crystal & theory & mass density ρm [g/cm³] \\
\hline
25.2Al₂O₃-22.8La₂O₃-42.5SiO₂-9.4Y₂O₃ glass (mol%) & an ML model of a learned potential & 4.2 \\
Sr₀.₅₄Si₀.₃₉Sc₀.₀₇O₁.₂₈N₀.₀₉₆ glass & an ML model of a learned potential & 3.8 \\
amorphous Sb10Si8Ga82 & an ML model of a learned potential & 4.8 \\
34.2Al₂O₃-65.8SrO glass (mol%) & an ML model of a learned potential & 3.7 \\
Sb₁₈Si₁₉Te₆₃ glass & an ML model of a learned potential & 5.0 \\
amorphous As96Ti4 oxide & an ML model of a learned potential & 3.5 \\
Ga₄₇S₃₆Sb₁₇ glass & an ML model of a learned potential & 4.4 \\
Ti₀.₅₆Si₀.₄₄O₁.₄₅₅N₀.₃₆₄ glass & an ML model of a learned potential & 3.4 \\
67Al₂O₃-33La₂O₃ glass (mol%) & an ML model of a learned potential & 4.3 \\
77.8Ga₂O₃-14.8MgO-7.4Al₂O₃ glass (mol%) & an ML model of a learned potential & 4.1 \\
31.6Al₂O₃-43.4HfO₂-25SiO₂ glass (mol%) & an ML model of a learned potential & 4.1 \\
amorphous Al40Si31Mg19La10 oxide & an ML model of a learned potential & 3.1 \\
amorphous Si70Al30 oxide & an ML model of a learned potential & 2.3 \\
As₂₆Sb₂₈Ge₁₂Se₂₄S₁₀ glass & an ML model of a learned potential & 4.9 \\
amorphous Sb17Ge12Se39S32 & an ML model of a learned potential & 4.0 \\
83.3SiO₂-11.1Al₂O₃-5.6MgO glass (mol%) & an ML model of a learned potential & 2.3 \\
As₂₃S₇₇ glass & an ML model of a learned potential & 2.5 \\
Al₀.₆Si₀.₄O₁.₃₈₉N₀.₂₀₈ glass & an ML model of a learned potential & 2.7 \\
amorphous As oxynitride with 20% N & an ML model of a learned potential & 3.9 \\
amorphous As12Ge22Ga25S41 & an ML model of a learned potential & 3.8 \\
amorphous Si65La35 oxynitride with 28% N & an ML model of a learned potential & 4.2 \\
50.3SrO-38SiO₂-11.7Al₂O₃ glass (mol%) & an ML model of a learned potential & 3.5 \\
60.9SiO₂-30.4CaO-8.7Y₂O₃ glass (mol%) & an ML model of a learned potential & 3.1 \\
85.7SiO₂-12Sc₂O₃-2.3Ta₂O₅ glass (mol%) & an ML model of a learned potential & 2.6 \\